1. CdS0.5625Se0.4375/GaSb on In0.5Ga0.5Sb(001): ML-HSE06 + SOC (remark: this method failed a lab check) hole barrier from the first layer into the second -1.48 eV
2. InAs0.375P0.625/In0.9375Ga0.0625As on ZnS0.0625Te0.9375(001): ML-HSE06 + SOC (remark: this method failed a lab check) hole barrier from the first layer into the second -0.24 eV